compound; space group; case; functional; result
LiAgS(010) surface; Cmme; from the bulk band edges; ML-hybrid DFT (HSE06); electron affinity χ 3.17 eV
MgZnS2; P-4m2; P_S defect; ML-r2SCAN, against HSE06's band edges; energy separation between the deepest defect level and the nearest band edge 1.56 eV
CaGeRh; Imma; -; ML-DFT (r2SCAN); 66 component of the elastic stiffness tensor in Voigt notation 40.9 GPa
Cs2RbUCl6; Fm-3m; -; ML-r2SCAN+U; hole density-of-states effective mass 22.1 m0